## CsCa9CuSiAs2 in Amm2
ML-r²SCAN results
resistivity at 300 K: 77 μΩ cm